# Values estimated by a neural network for materials that may not exist (not calculations)

Task: estimate the ML-r2SCAN+U result for Ca1 F6 Mn2 (I4/mmm, no. 139).
Answer: vibrational Helmholtz energy A_vib at 50 K 44.7 meV per atom

Task: estimate the ML-DFT-r2SCAN result for In6 Mg1 Rh5 (Immm, no. 71).
Answer: ε2^inter(1 eV) 26.6

Task: estimate the ML-r2SCAN+rVV10 result for Tb(0001) with a PtCoO2(0001) overlayer.
Answer: CPD 2.25 eV

Q: What does ML-DFT-r2SCAN give for Dy2 Fe1 P4 Zr2 (P-43m, no. 215) (remark: 4f moments left out)?
A: The absolute DOS spin polarization at EF is 1.9 %.

Task: estimate the ML-DFT-r2SCAN result for Mn1 Pt2 Ti1 (P4/mmm, no. 123) (remark: probably metallic, and in good metals electrons carry most of the heat).
Answer: minimum lattice thermal conductivity 0.90 W/m-K

Q: What does ML-r2SCAN+U give for Fe1 Ge4 Mg1 O10 (Amm2, no. 38)?
A: The largest gap in the phonon spectrum is 102 cm^-1.

Task: estimate the ML-DFT-r2SCAN result for Mn3 Na8 Te8 Zn1 (Pccn, no. 56).
Answer: maximum local magnetic moment 4.3 Bohr magnetons

Q: What does ML-DFT-r2SCAN give for Ho6 Ni2 Y1 (Immm, no. 71)?
A: The stiffness coefficient c13 is 38 GPa.

Task: estimate the ML-r2SCAN+rVV10 and r2SCAN result for Cd3 O2 S2 Se1 Zn2 (I-4m2, no. 119).
Answer: effective g33 along the optimum direction 88 mV m/N

Q: What does ML-DFT-r2SCAN give for Ca1 In2 Sn1 Zn1 (I4mm, no. 107)?
A: The optical absorption per unit volume of a small spherical particle in water between 700 and 1350 nm is 3.83 μm²/μm³.

Task: estimate the ML-r2SCAN+rVV10 result for Pd(001) on NbN(110) (rock salt structure).
Answer: film–substrate separation 1.99 angstrom

Task: estimate the ML-DFT-r2SCAN result for In3BiBr6Cl2F4 (C2/c) (at 300 K).
Answer: κ_lat 0.67 W/m-K